formula  theory  remark  formation energy per atom [eV atom⁻¹]
amorphous As38Ge8Te36Se18  ML-r2SCAN+D3  a learned potential made the glass  0.06
amorphous Mg25.2Si14.1Hf3.4O51.6N5.7  ML-r2SCAN meta-GGA  a learned potential made the glass  -2.75
amorphous Al36La28Rh28Ti8 oxynitride with 23% N  ML-r2SCAN meta-GGA  a learned potential made the glass  -2.52
amorphous Si22.4Al8.9La4.3O64.5  ML-r2SCAN meta-GGA  a learned potential made the glass  -3.06
amorphous germanium-silicon-tellurium (9 at.% Ge, 25 at.% Si and 66 at.% Te)  ML-r2SCAN+D3  a learned potential made the glass  0.03
amorphous Si22.7Al8.5Y4.3O64.5  ML-r2SCAN meta-GGA  a learned potential made the glass  -3.06
amorphous germanium-silicon-arsenic-tellurium-selenium (3 at.% Ge, 13 at.% Si, 18 at.% As, 25 at.% Te and 41 at.% Se)  ML-r2SCAN+D3  a learned potential made the glass  -0.11
amorphous arsenic-antimony-selenium (44 at.% As, 25 at.% Sb and 31 at.% Se)  ML-r2SCAN+D3  a learned potential made the glass  0.01
amorphous Ge11Si6Te83  ML-r2SCAN+D3  a learned potential made the glass  0.08
amorphous gallium-selenium-sulfur (20 at.% Ga, 16 at.% Se and 64 at.% S)  ML-r2SCAN+D3  a learned potential made the glass  -0.22
amorphous Ge24.2Mg15.5O53.1N7.2  ML-r2SCAN meta-GGA  a learned potential made the glass  -2.18
amorphous Al51Te25Ta24 oxide  ML-r2SCAN meta-GGA  a learned potential made the glass  -2.65
amorphous germanium-silicon-tellurium-selenium (15 at.% Ge, 7 at.% Si, 71 at.% Te and 7 at.% Se)  ML-r2SCAN+D3  a learned potential made the glass  0.04
amorphous Si19Al9.3Y4.7Ta2.9O60.3N3.9  ML-r2SCAN meta-GGA  a learned potential made the glass  -2.94
amorphous arsenic-sulfur (52 at.% As and 48 at.% S)  ML-r2SCAN+D3  a learned potential made the glass  -0.02
amorphous Sc14.4Al8.8Mg8.4Ti8.4O60  ML-r2SCAN meta-GGA  a learned potential made the glass  -3.22
amorphous As15Si10Se58Te17  ML-r2SCAN+D3  a learned potential made the glass  -0.10
amorphous Si86Ta8Al6 oxynitride with 39% N  ML-r2SCAN meta-GGA  a learned potential made the glass  -2.08
amorphous tantalum-arsenic-tellurium-selenium (8 at.% Ta, 8 at.% As, 62 at.% Te and 22 at.% Se)  ML-r2SCAN+D3  a learned potential made the glass  -0.03
amorphous germanium-antimony-selenium-sulfur (13 at.% Ge, 12 at.% Sb, 14 at.% Se and 61 at.% S)  ML-r2SCAN+D3  a learned potential made the glass  -0.12
amorphous Si20.2La16.5O59.5N3.8  ML-r2SCAN meta-GGA  a learned potential made the glass  -3.20
amorphous Si27.8Mg8.3O63.9  ML-r2SCAN meta-GGA  a learned potential made the glass  -2.91
gallium-arsenic-antimony glass (73 at.% Ga, 17 at.% As and 10 at.% Sb)  ML-r2SCAN+D3  a learned potential made the glass  -0.36
amorphous As75Sc25 oxynitride with 27% N  ML-r2SCAN meta-GGA  a learned potential made the glass  -1.82
amorphous As26Ge13S61  ML-r2SCAN+D3  a learned potential made the glass  -0.15
a-Y2O3-SiO2-Sc2O3 (molar ratio 41.9:52.9:5.1)  ML-r2SCAN meta-GGA  a learned potential made the glass  -3.47
amorphous Si18.4La13.5Sr5.6O62.5  ML-r2SCAN meta-GGA  a learned potential made the glass  -3.33
amorphous Si17.2Al15.1Ti3.6O64.2  ML-r2SCAN meta-GGA  a learned potential made the glass  -3.01
amorphous Ge33S36Te31  ML-r2SCAN+D3  a learned potential made the glass  -0.11
amorphous Si32.8La4.2Al1.1O38.4N23.5  ML-r2SCAN meta-GGA  a learned potential made the glass  -2.22
amorphous S85Y15 oxynitride with 14% N  ML-r2SCAN meta-GGA  a learned potential made the glass  -2.11
amorphous Y18.1Si16.1Hf5.1O42.4N18.2  ML-r2SCAN meta-GGA  a learned potential made the glass  -2.77